Within ML-r2SCAN+rVV10, TaN (11-20) (P-6m2) grown on cubic Ti<sub>3</sub>AlN (110) (remark: this method failed a lab check) is found to have a work per unit area to separate the interface into two free surfaces of 5.10 J m⁻².
Within ML-r2SCAN, β-Ga<sub>2</sub>O<sub>3</sub> (010) with a NiSb<sub>2</sub> overlayer is found to have an interface energy per unit area of 1.59 J m⁻².